In place of calculations or measurements, all entries below give a machine-learned model's estimate of what the named method would yield. Some random noise has been added.

For interstitial Mn where YGa2 meets Si(001) (remark: an idealized interface), the best-site segregation energy (interface minus semiconductor interior) at the ML-predicted r2SCAN level of theory is -2.3 eV.
The predicted work of separation (relaxed, with the impurity staying on whichever surface gives the lower energy) for Au(111)/KCl(001) (rock salt structure) with 6.9 atoms/nm² of Cl between film and substrate (remark: this method failed a lab check: a work of adhesion's change between two substrates), using ML-predicted r2SCAN+rVV10, is about 0.23 J/m2.
The relaxed work of adhesion obtained with ML-predicted r2SCAN for the Sb(0001)-on-LaOBr(001) (matlockite structure) interface carrying 2.9 atoms/nm² of Mn (remark: not checked against measurements) is 0.09 J/m².
The table lists the ML-predicted HSE06 neutral-state binding energy for a complex of one B atom in an interstitial position and a single Na atom replacing La at nearest-neighbour separation in La2O3 (P-3m1) as 6.7 eV.
Note on Ga substituting for Zr and the Y_Zr substitutional defect in adjacent positions in the monoclinic ZrO2 lattice: neutral complex binding energy with ML-predicted HSE06 is 0.09 eV.
